Estimates, from a fitted model

Columns: ML-estimated energy gap [eV]; ML-estimated bulk modulus [GPa]; ML-estimated atomic volume [Å³]; ML-estimated room-temperature thermal conductivity [W/(cm K)]
Si0.059Ge0.9075Zr0.0185Sn0.015 is 0.62, 73, 22.5, 0.061
Yb1.5Lu0.5O2CN2 is 3.50, 120, 13.05, 0.050
Ga0.95Al0.05GeTe is 1.09, 34, 27.2, 0.076
Sc2Sn2Se0.35S6.65 (C2/m) is 1.56, 43, 22.9, 0.0149
Ta6.6Sb4.4Cu5O30 is 2.12, 180, 11.83, 0.0415
BiNi2O2(PO4) is 3.30, 100, 11.63, 0.0253
SrSe0.85S0.15 is 3.74, 48, 29.8, 0.0470
Cs3PbS5Sb is 2.08, 17, 34.3, 0.00446